Learned estimates of DFT results for materials that may not exist:

1. junction between PbSn₀.₂₅Ti₀.₇₅O₃ and NaSbO₃ on La₀.₅Bi₀.₅InO₃(001): an ML model of a dielectric-dependent hybrid+SOC (remark: this method failed a lab check) band offset VBM(first layer) − VBM(second layer) 1.27 eV
2. GaAs0.0625P0.9375/ZnSe on Al0.875Ga0.125P(110): ML-HSE06+SOC (remark: this method failed a lab check) band offset CBM(second layer) − CBM(first layer) -0.16 eV
3. orthorhombic Li₆Gd₂ScCl₁₂ [No. 20]: ML-r²SCAN+rVV10 conduction-band effective mass 10.9 m_e
4. monoclinic VNbO₅ [No. 9]: ML-r²SCANh formation enthalpy -2.69 eV atom⁻¹
5. DyCuW2O8 [P-1]: ML-r²SCAN conduction-band effective mass 2.23 m_e
6. monoclinic Ca₄RhZn(310) [No. 15]: ML-RPBE DFT (RPBE) adsorption energy for H* -0.55 eV
7. tetragonal ordered Sn₀.₅Si₀.₅S₂(102) [No. 82]: ML-r²SCAN+rVV10 IP 6.27 eV
8. trigonal Ba₃PbZr₂O₉ [No. 164]: ML-r²SCAN conduction-band effective mass 0.64 m_e
9. orthorhombic K₃TaS₄ [No. 62]: ML-r²SCAN and r²SCAN+rVV10 total (electronic + ionic) dielectric constant 7.4
10. orthorhombic MnAlF₅ [No. 71]: ML-HSE estimated Eg 5.98 eV
11. monoclinic Y₅Zr₂SiAg₇ [No. 8]: ML-r²SCAN formation enthalpy -0.28 eV atom⁻¹
12. cubic FeCo (110)/cubic BN (110): ML-r²SCAN+rVV10 with HSE06 band edges (remark: this method failed a lab check) φBn 3.05 eV